Estimated by a model fitted to DFT

NiTiO₃(10-11) (R-3) with a RbBr(100) (Fm-3m) overlayer
functional: ML-r2SCAN+rVV10
separation work: 0.51 J m⁻²

MgB₉N(0001) (R-3m) with a NbIr(110) (P4/mmm) overlayer
functional: ML-r2SCAN+rVV10
remark: this method failed a lab check: work of separation
separation work: 4.31 J m⁻²

LiBr(100) (Fm-3m) with a CdSnAs₂(100) (I-42d) overlayer
functional: ML-r2SCAN+rVV10
separation work: 0.19 J m⁻²

Bi(0001) on MoN(10−11) (δ-MoN structure)
functional: ML-r2SCAN+rVV10
remark: this method has passed no lab check, and failed one on pairs that react
ideal work of separation (W_sep): 1.39 J m⁻²

CsICl₂(01-12) (R-3m) with a Pd₇Se₄(110) (P2₁2₁2) overlayer
functional: ML-r2SCAN+rVV10
remark: this method failed a lab check: work of separation
separation work: 0.83 J m⁻²

Li₂AgSb(110) (F-43m) with an Al(110) (Fm-3m) overlayer
functional: ML-r2SCAN+rVV10
remark: this method failed a lab check: work of separation
separation work: 1.22 J m⁻²

Ag₂BaSnS₄(010) (I222) with a Ba₂HfS₄(110) (I4/mmm) overlayer
functional: ML-r2SCAN+rVV10
separation work: 0.69 J m⁻²

Fd-3m MgCu2(110) on P63/mmc Co(0001)
functional: ML-r2SCAN+rVV10
separation work: 2.96 J m⁻²

Al(110) (Fm-3m) with a TaN(10-11) (P-6m2) overlayer
functional: ML-r2SCAN+rVV10
separation work: 3.78 J m⁻²

TaC(100) (Fm-3m) with a SrPd₅(0001) (P6/mmm) overlayer
functional: ML-r2SCAN+rVV10
separation work: 2.93 J m⁻²

Ta₃N₅(023) (Cmcm) with a TmNiSb(110) (F-43m) overlayer
functional: ML-r2SCAN+rVV10
separation work: 1.83 J m⁻²

Cr(110)/β-YF3-structured YF₃(001)
functional: ML-r2SCAN+rVV10
remark: this method failed a lab check: a work of adhesion's change between two substrates
ideal work of separation (W_sep): 0.94 J m⁻²

Fm-3m HfC(100) on Im-3m Ra(110)
functional: ML-r2SCAN+rVV10
separation work: 1.14 J m⁻²

TiO₂(110) (P4₂/mnm) with a ScNiBi(110) (F-43m) overlayer
functional: ML-r2SCAN+rVV10
separation work: 1.76 J m⁻²

Li(100) (Im-3m) with a ZrSi(010) (Cmcm) overlayer
functional: ML-r2SCAN+rVV10
separation work: 1.92 J m⁻²

PbI₂(0001) (P6₃mc) with a Be(0001) (P6₃/mmc) overlayer
functional: ML-r2SCAN+rVV10
remark: this method failed a lab check: work of separation
separation work: 0.18 J m⁻²

Fm-3m Pb(100) on P6/mmm YSi2(10-11)
functional: ML-r2SCAN+rVV10
separation work: 0.96 J m⁻²

Ba₂Nb₅O₉(001) (P4/mmm) with a Cu₃Au(100) (Pm-3m) overlayer
functional: ML-r2SCAN+rVV10
separation work: 1.35 J m⁻²

Pd₂Si(11-21) (P-62m) with a CrB₄(001) (Pnnm) overlayer
functional: ML-r2SCAN+rVV10
separation work: 3.17 J m⁻²

W(110)/spinel-structured ZnAl₂O₄(001)
functional: ML-r2SCAN+rVV10
remark: this method failed a lab check: a work of adhesion's change between two substrates
ideal work of separation (W_sep): 1.57 J m⁻²

LaRh₂(110) (Fd-3m) with a NbPd₃(112) (I4/mmm) overlayer
functional: ML-r2SCAN+rVV10
separation work: 3.42 J m⁻²

YCu₅(11-21) (P6/mmm) with a Ni₃N(10-11) (P6₃22) overlayer
functional: ML-r2SCAN+rVV10
separation work: 3.65 J m⁻²

Pb(111) on BaO-ended BaZrO3(001) (cubic perovskite structure)
functional: ML-r2SCAN+rVV10
remark: this method failed a lab check: a work of adhesion's change between two substrates
ideal work of separation (W_sep): 0.56 J m⁻²

MnTe(0001) (P6₃/mmc) with a Ta₂AlC(0001) (P6₃/mmc) overlayer
functional: ML-r2SCAN+rVV10
remark: this method failed a lab check: work of separation
separation work: 2.21 J m⁻²